{"formula": "YIn₂AlS₆", "sg": "#15", "xc": "ML-r2SCAN+rVV10", "hydrostatic pressure coefficient of the energy gap [meV/GPa]": -11}
{"formula": "MgAl₂VO₆", "sg": "#15", "xc": "ML-r2SCAN+U", "hydrostatic pressure coefficient of the energy gap [meV/GPa]": 0}
{"formula": "Rb2MgCdF6", "sg": "Fm-3m", "xc": "ML-r2SCAN", "hydrostatic pressure coefficient of the energy gap [meV/GPa]": 64}
{"formula": "Gd₃CuSiS₇", "sg": "#173", "xc": "ML-r2SCAN", "hydrostatic pressure coefficient of the energy gap [meV/GPa]": -14}
{"formula": "Zn₄PS₂Cl", "sg": "#121", "xc": "ML-r2SCAN", "hydrostatic pressure coefficient of the energy gap [meV/GPa]": 54}
{"formula": "C₁₃H₁₁BrF₃NO₄", "sg": "#2", "xc": "ML-r2SCAN+rVV10", "hydrostatic pressure coefficient of the energy gap [meV/GPa]": -85}
{"formula": "Na₃Ag₄Ge₃O₉F", "sg": "#4", "xc": "ML-r2SCAN", "hydrostatic pressure coefficient of the energy gap [meV/GPa]": -3}
{"formula": "ZnCdTeSe", "sg": "#121", "xc": "ML-r2SCAN+rVV10", "hydrostatic pressure coefficient of the energy gap [meV/GPa]": 59}
{"formula": "EuScP₂O₈", "sg": "#111", "xc": "ML-r2SCAN", "hydrostatic pressure coefficient of the energy gap [meV/GPa]": 27}
{"formula": "HoAgSe₂", "sg": "#113", "xc": "ML-r2SCAN+rVV10", "remark": "4f levels left out", "hydrostatic pressure coefficient of the energy gap [meV/GPa]": -5}
{"formula": "HgZn4O5", "sg": "P3m1", "xc": "ML-r2SCAN", "hydrostatic pressure coefficient of the energy gap [meV/GPa]": 3}
{"formula": "ZrOSe", "sg": "#43", "xc": "ML-r2SCAN+rVV10", "hydrostatic pressure coefficient of the energy gap [meV/GPa]": -14}
{"formula": "K₃La₂YGe₃Se₁₂", "sg": "#37", "xc": "ML-r2SCAN+rVV10", "hydrostatic pressure coefficient of the energy gap [meV/GPa]": -40}
{"formula": "Cu₆Ge₂PbS₉", "sg": "#194", "xc": "ML-r2SCAN", "hydrostatic pressure coefficient of the energy gap [meV/GPa]": 24}
{"formula": "Zn₇Mn₅O₁₂", "sg": "#156", "xc": "ML-r2SCAN+U", "hydrostatic pressure coefficient of the energy gap [meV/GPa]": 3}
{"formula": "LiV2O4", "sg": "P312", "xc": "ML-r2SCAN", "hydrostatic pressure coefficient of the energy gap [meV/GPa]": -9}
{"formula": "AgTiSi2O7", "sg": "C2", "xc": "ML-r2SCAN", "hydrostatic pressure coefficient of the energy gap [meV/GPa]": 11}
{"formula": "Sr₄MgS₅", "sg": "#71", "xc": "ML-r2SCAN", "hydrostatic pressure coefficient of the energy gap [meV/GPa]": -40}
{"formula": "Al₁₂O₁₇", "sg": "#160", "xc": "ML-r2SCAN", "hydrostatic pressure coefficient of the energy gap [meV/GPa]": 17}
{"formula": "TcC₄H₆S₄", "sg": "#12", "xc": "ML-r2SCAN+rVV10", "hydrostatic pressure coefficient of the energy gap [meV/GPa]": -64}
{"formula": "In₃(AsO₄)₄", "sg": "#14", "xc": "ML-r2SCAN+U", "hydrostatic pressure coefficient of the energy gap [meV/GPa]": 8}
{"formula": "Li₄(OH)₃I", "sg": "#11", "xc": "ML-r2SCAN", "hydrostatic pressure coefficient of the energy gap [meV/GPa]": 125}
{"formula": "Al₂SeO₆", "sg": "#136", "xc": "ML-r2SCAN", "hydrostatic pressure coefficient of the energy gap [meV/GPa]": 35}
{"formula": "La₂LuScO₆", "sg": "#14", "xc": "ML-r2SCAN", "hydrostatic pressure coefficient of the energy gap [meV/GPa]": 6}